Approximate values from a learned model for known or invented materials (not calculations).

Calculations on O vacancy in Y3O4Cl (Cmcm) with ML-r2SCAN with HSE06 band edges (remark: further charges may be stable) yield a (+/0) charge transition level above the VBM of 4.4 eV.

Calculations on Ir substituting for Ga in magnesium gallium oxide Mg3Ga2O6 (Pmma) with ML-HSE06 (remark: further charges may be stable) yield a (+/0) charge transition level above the VBM of 2.0 eV.

With ML-r2SCAN with HSE06 band edges, we obtain for an O vacancy defect in lanthanum aluminum oxide La4Al6O15 (C2/c) (remark: further charges may be stable) a (+/0) charge transition level above the VBM of 4.1 eV.

Calculations on an O vacancy defect in strontium aluminum ruthenium oxide Sr4AlRuO8 (Cmmm) with ML-r2SCAN with HSE06 band edges (remark: further charges may be stable) yield a (+/0) charge transition level above the VBM of 2.1 eV.